| Crystal | Symmetry | Method | Hole effective mass [m_0] |
|---|---|---|---|
| Mg2AlVN4 | P2/m, No. 10 | ML-DFT-r2SCAN | 0.65 |
| Ba2GeF8 | P-1 | ML-DFT-r2SCAN | 9.3 |
| Li2SnSe3 | C2/c | ML-DFT-r2SCAN | 0.74 |
| K2Cr3O10 | P2_1/c, No. 14 | ML-DFT-r2SCAN | 22.2 |